Estimated by a model fitted to DFT

Formula	Method	Remark	Result
BaTiO3(100) [P4mm]/RbHoS2(0001) [R-3m]	ML-r²SCAN+rVV10	-	work of interfacial separation 0.4 J/m2
YSi2(10-11) [P6/mmm]/NbIr3(110) [Pm-3m]	ML-r²SCAN+rVV10	-	work of interfacial separation 4.3 J/m2
Hf-terminated SrHfO3(010) with a Ba(110) overlayer	ML-r²SCAN+rVV10	this method failed a lab check: a work of adhesion's change between two substrates	work of separation (WoS) 1.3 J/m2
ScAuSn(110) [F-43m]/KH(110) [Fm-3m]	ML-r²SCAN+rVV10	-	work of interfacial separation 0.9 J/m2
Ca3WO6(001) [P21/c]/Cu2CdSnS4(001) [I-42m]	ML-r²SCAN+rVV10	-	work of interfacial separation 1.1 J/m2
Pa-3 PdSb2(111) on P63/mmc Ta3AlC2(0001)	ML-r²SCAN+rVV10	-	work of interfacial separation 3.2 J/m2
NbO(110) with an Au(001) overlayer	ML-r²SCAN+rVV10	this method has passed no lab check, and failed one on pairs that react	work of separation (WoS) 2.6 J/m2
Ti5Te4(110) [I4/m]/Be(0001) [P63/mmc]	ML-r²SCAN+rVV10	-	work of interfacial separation 1 J/m2
Ni3B(010) [Pnma]/FeCo(110) [Pm-3m]	ML-r²SCAN+rVV10	-	work of interfacial separation 4.4 J/m2
Nb5Si3(110) [I4/mcm]/RuP2(010) [Pnnm]	ML-r²SCAN+rVV10	this method failed a lab check: work of separation	work of interfacial separation 3.6 J/m2
NbIr3(110) [Pm-3m]/ZrSe3(101) [P21/m]	ML-r²SCAN+rVV10	this method failed a lab check: work of separation	work of interfacial separation 2.6 J/m2
TaN(10-10) [P-6m2]/TaB2(0001) [P6/mmm]	ML-r²SCAN+rVV10	-	work of interfacial separation 3.8 J/m2
CrB4(001) [Pnnm]/CaCrO4(101) [I41/amd]	ML-r²SCAN+rVV10	this method failed a lab check: work of separation	work of interfacial separation 1.3 J/m2
CaZn2P2(10-11) [P-3m1]/NaNO3(11-20) [R-3c]	ML-r²SCAN+rVV10	-	work of interfacial separation 0.6 J/m2
MoO3(100) with a La(111) overlayer	ML-r²SCAN+rVV10	this method failed a lab check: a work of adhesion's change between two substrates	work of separation (WoS) 4.8 J/m2
OsSb2(010) [Pnnm]/BaSiF6(11-20) [R-3m]	ML-r²SCAN+rVV10	-	work of interfacial separation 0.3 J/m2
MgPdF6(01-12) [R-3]/Zn2PN3(100) [Cmc21]	ML-r²SCAN+rVV10	-	work of interfacial separation 1 J/m2
CuAl(10-1) [C2/m]/Ir2P(100) [Fm-3m]	ML-r²SCAN+rVV10	-	work of interfacial separation 5.3 J/m2
P42/mnm MnF2(110) on P-3m1 MgBr2(0001)	ML-r²SCAN+rVV10	-	work of interfacial separation 0.2 J/m2
P63/mcm Y5Si3(0001) on R-3 ZnTiO3(0001)	ML-r²SCAN+rVV10	this method failed a lab check: work of separation	work of interfacial separation 2.5 J/m2
V3B4(112) [Immm]/Ti5Si4(100) [P41212]	ML-r²SCAN+rVV10	-	work of interfacial separation 3.9 J/m2
Bi4Se3(0001) [R-3m]/ThN(110) [Fm-3m]	ML-r²SCAN+rVV10	-	work of interfacial separation 2 J/m2
YNi2(111) [Fd-3m]/Al5C3N(0001) [P63/mmc]	ML-r²SCAN+rVV10	this method failed a lab check: work of separation	work of interfacial separation 2.1 J/m2
SrTl(110) [Pm-3m]/Ba2NF(01-12) [R-3m]	ML-r²SCAN+rVV10	this method failed a lab check: work of separation	work of interfacial separation 0.4 J/m2
Pbcn V2C(110) on P63/mmc Ti2AlN(0001)	ML-r²SCAN+rVV10	-	work of interfacial separation 4.5 J/m2
HoHg(110) [Pm-3m]/InGaSb2(100) [P-4m2] [zincblende (110)]	ML-r²SCAN+rVV10	this method failed a lab check: work of separation	work of interfacial separation 1.6 J/m2
RhTe(10-10) [P63/mmc]/Sr3GeO(100) [Pnma]	ML-r²SCAN+rVV10	this method failed a lab check: work of separation	work of interfacial separation 1.3 J/m2
Th(111) [Fm-3m]/Sc2O2S(0001) [P63/mmc]	ML-r²SCAN+rVV10	this method failed a lab check: work of separation	work of interfacial separation 1.8 J/m2
Zn(0001) [P63/mmc]/WB(112) [I41/amd]	ML-r²SCAN+rVV10	-	work of interfacial separation 2.3 J/m2
ErAuSn(110) [F-43m]/BaO(100) [Fm-3m]	ML-r²SCAN+rVV10	-	work of interfacial separation 1.1 J/m2
Co2FeAl(110) [Fm-3m]/Pd7Se2(001) [P21/c]	ML-r²SCAN+rVV10	-	work of interfacial separation 3.1 J/m2
PtGe2(101) [Pnnm]/Pt(111) [Fm-3m]	ML-r²SCAN+rVV10	-	work of interfacial separation 3.2 J/m2